* LaAl0.5Sc0.5O3/KNbO3 heterojunction on a (001) BaTiO3 substrate: an ML model of a dielectric-dependent hybrid with spin–orbit coupling (remark: this method failed a lab check) conduction band offset ΔE_c (positive if lower in the first layer) -3.31 eV